{"formula": "orthorhombic NaMg2InF8", "sg": "Cmmm", "xc": "ML-r2SCAN meta-GGA", "shear modulus [GPa]": 36.2}
{"formula": "rhombohedral CuAu2Hf4", "sg": "R-3m", "xc": "ML-r2SCAN meta-GGA", "shear modulus [GPa]": 47.8}
{"formula": "La13GaCo4Si18", "sg": "P-3m1", "xc": "ML-r2SCAN meta-GGA", "shear modulus [GPa]": 54}
{"formula": "ScPtBa", "sg": "Cmcm", "xc": "ML-r²SCAN+rVV10", "shear modulus [GPa]": 11.3}
{"formula": "tetragonal BaPd9Sn2", "sg": "I4_1/amd", "xc": "ML-r2SCAN meta-GGA", "shear modulus [GPa]": 39.1}
{"formula": "monoclinic TmGa2H3O6", "sg": "P2", "xc": "ML-r2SCAN meta-GGA", "shear modulus [GPa]": 68}
{"formula": "Zr3MnCo2Sn3Au2", "sg": "Cm", "xc": "ML-r2SCAN meta-GGA", "shear modulus [GPa]": 58}
{"formula": "monoclinic InSCl", "sg": "P2_1/c", "xc": "ML-r²SCAN+rVV10", "shear modulus [GPa]": 12.5}
{"formula": "SbAsS2Se", "sg": "P3m1", "xc": "ML-r²SCAN+rVV10", "shear modulus [GPa]": 20.5}
{"formula": "hexagonal Ru9Al3Si8", "sg": "P-62m", "xc": "ML-r2SCAN meta-GGA", "shear modulus [GPa]": 109}
{"formula": "rhombohedral Cs4CaCl6", "sg": "R-3c", "xc": "ML-r²SCAN+rVV10", "shear modulus [GPa]": 8.8}
{"formula": "V2W4Al3C3", "sg": "Imm2", "xc": "ML-r2SCAN meta-GGA", "shear modulus [GPa]": 139}
{"formula": "tetragonal NbCu2Ni3As3O6", "sg": "I-4m2", "xc": "ML-r2SCAN meta-GGA", "shear modulus [GPa]": 34.5}
{"formula": "orthorhombic Cs2MgZnP2", "sg": "Ibam", "xc": "ML-r²SCAN+rVV10", "shear modulus [GPa]": 17.4}
{"formula": "trigonal Ni2BeSi2", "sg": "P-3m1", "xc": "ML-r2SCAN meta-GGA", "shear modulus [GPa]": 104}
{"formula": "hexagonal CsNd3Sc3SbTe6", "sg": "P6_3/mmc", "xc": "ML-r²SCAN+rVV10", "shear modulus [GPa]": 25.6}
{"formula": "Ba10Ti4Fe5Si6O35", "sg": "I-4", "xc": "ML-r²SCAN+U", "shear modulus [GPa]": 53}
{"formula": "Mg8NiGe31N40", "sg": "P4/m", "xc": "ML-r2SCAN meta-GGA", "shear modulus [GPa]": 109}
{"formula": "orthorhombic BeMn4Te5", "sg": "Pmma", "xc": "ML-r2SCAN meta-GGA", "shear modulus [GPa]": 14.9}
{"formula": "La2Ir3PtP4", "sg": "P-4m2", "xc": "ML-r2SCAN meta-GGA", "shear modulus [GPa]": 71}
{"formula": "rhombohedral Mg3InN3", "sg": "R3m", "xc": "ML-r2SCAN meta-GGA", "shear modulus [GPa]": 64}
{"formula": "Ti2TaC", "sg": "P63/mmc", "xc": "ML-r2SCAN meta-GGA", "shear modulus [GPa]": 71}
{"formula": "TiRh2Ru3", "sg": "P4/mmm", "xc": "ML-r2SCAN meta-GGA", "shear modulus [GPa]": 143}
{"formula": "orthorhombic Ti5Mo2C7", "sg": "Cmmm", "xc": "ML-r2SCAN meta-GGA", "shear modulus [GPa]": 208}